Q: What does ML-DFT (r2SCAN) give for tetragonal NaAu$_4$Sn$_2$ in P4/mmm?
A: The Im ε$_{inter}$ at ħω = 5 eV is 4.43.

Task: estimate the ML-DFT (r2SCAN) result for MgAu9Cu2 in Pmna.
Answer: Im ε$_{inter}$ at ħω = 5 eV 4.56

Q: What does ML-DFT (r2SCAN) give for Y14Sn3Pd2Pt6 in P63/mmc?
A: The Im ε$_{inter}$ at ħω = 5 eV is 8.21.

Q: What does ML-DFT (r2SCAN) give for Sn2IrAl3 in P4/mmm?
A: The Im ε$_{inter}$ at ħω = 5 eV is 7.82.

Task: estimate the ML-DFT (r2SCAN) result for rhombohedral Hf$_2$GaN in R$\bar{3}$m.
Answer: Im ε$_{inter}$ at ħω = 5 eV 6.70

Q: What does ML-DFT (r2SCAN) give for trigonal NiPtAl$_3$ in P3m1?
A: The Im ε$_{inter}$ at ħω = 5 eV is 8.7.

Task: estimate the ML-DFT (r2SCAN) result for hexagonal Sc$_3$PtAl$_3$Sn$_2$ in P$\bar{6}$2m.
Answer: Im ε$_{inter}$ at ħω = 5 eV 9.9

Task: estimate the ML-DFT (r2SCAN) result for Sc3SiS2 in Immm.
Answer: Im ε$_{inter}$ at ħω = 5 eV 6.60

Q: What does ML-r2SCAN+rVV10 give for hexagonal Eu$_5$Bi$_3$ in P6$_3$/mcm?
A: The Im ε$_{inter}$ at ħω = 5 eV is 7.97.

Task: estimate the ML-DFT (r2SCAN) result for tetragonal Ba$_2$CaPt$_9$ in I4.
Answer: Im ε$_{inter}$ at ħω = 5 eV 6.24

Task: estimate the ML-DFT (r2SCAN) result for monoclinic Pd$_5$Sb in C2/m.
Answer: Im ε$_{inter}$ at ħω = 5 eV 5.72

Task: estimate the ML-DFT (r2SCAN) result for hexagonal Ba$_2$SrZn$_6$ in P6/mmm.
Answer: Im ε$_{inter}$ at ħω = 5 eV 3.74

Task: estimate the ML-DFT (r2SCAN) result for PtAgMg in Pnma.
Answer: Im ε$_{inter}$ at ħω = 5 eV 4.49

Task: estimate the ML-DFT (r2SCAN) result for tetragonal Pd$_{14}$CoGa in P4/mmm.
Answer: Im ε$_{inter}$ at ħω = 5 eV 5.24

Q: What does ML-DFT (r2SCAN) give for tetragonal Sr$_6$Mg$_{18}$In$_{12}$Sn$_{13}$Rh$_9$ in P4/nmm?
A: The Im ε$_{inter}$ at ħω = 5 eV is 5.50.

Task: estimate the ML-DFT (r2SCAN) result for La2Zr2BeCu in Fmmm.
Answer: Im ε$_{inter}$ at ħω = 5 eV 6.05